Machine-learning estimates, not calculations

| Formula | Case | Method | Binding energy ((Na_Hf-Fe_i) (q = +3) from Na_Hf (q = 0) + Fe_i (q = +3), > 0 is attractive) [eV] |
|---|---|---|---|
| ferroelectric orthorhombic hafnium oxide | Na–Fe defect pair (Na_Hf–Fe_i) | ML-hybrid DFT (HSE06) | 1.73 |